ML-r2SCAN+rVV10 gives a tetragonal Nb3B2(110)/tetragonal copper gallium diselenide (101) stack (remark: this method failed a lab check) an interfacial work of separation of 2.7 J/m².

ML-r2SCAN+rVV10 with HSE06 band edges predicts that the monolayer WSSe (Se side down)/palladium(111) interface (remark: this method failed a lab check) has a φ_Bn of 1.3 eV.

ML-r2SCAN meta-GGA predicts that NaLi3V4O12 (C2) has a static ε_r of 9.

ML-r2SCAN+rVV10 gives As4SeO2 (R-3m) a shear modulus of 20 GPa.

ML-r2SCAN meta-GGA gives amorphous Ba37Ti34Zr29 oxide (remark: a learned potential made the glass) a zero-frequency dielectric constant of 17.

ML-r2SCAN+rVV10 predicts that a (010)-oriented Th8Nb21Sn3S6O42 surface (Imm2) has an IP of 4.3 eV.

ML-r2SCAN meta-GGA gives Th3MnAlW2 (P-3m1) a shear modulus of 42 GPa.

ML-r2SCAN meta-GGA predicts that iron platinum deposited on a-HfO2, interfacial oxygen 4.5 nm⁻² (remark: a learned potential made the glass) has a work of separation with slabs frozen at the interface geometry of 2.7 J/m².